Surrogate-model predictions

When the Si_O–In_Hf complex in monoclinic hafnium oxide is calculated with ML-HSE06 (remark: shallow levels aren't counted), the charge-state transition level (+/-) referenced to the VBM is 3.21 eV. When P on Si's site next to interstitial Ni in 4H-SiC in P63mc is calculated with surrogate HSE06, the binding energy of the complex for P_Si^+ + Ni_i^+ -> (P_Si-Ni_i)^2+ (energy released on pairing) is -0.51 eV.